Estimated by a model fitted to DFT

## monoclinic HfO2 [P21/c], Si-on-Hf substitution and Re on the Hf sublattice on neighbouring sites
ML-HSE06 results
binding energy with pair and constituents neutral: 0.13 eV

## 4H-SiC, extra, interstitial K atom next to a N_i interstitial
ML-predicted HSE06 results
binding energy of the neutral pair: 2.42 eV